formula & symmetry & case & method & E_vac − E_VBM [eV] \\
\hline
C7H3NO4Pb (001) & P2_1/c & from the bulk band edges & ML-HSE06 & 6.54 \\
CaV(CO3)2 (0001) & R-3 & from the bulk band edges & ML-r²SCAN+U & 3.91 \\
Ba4Al6O13 & P63mc & (10-10) surface, from the bulk band edges & ML-HSE06 & 5.62 \\
ScSbTe3 (102) & Pnma & from the bulk band edges & ML-HSE06 & 5.10 \\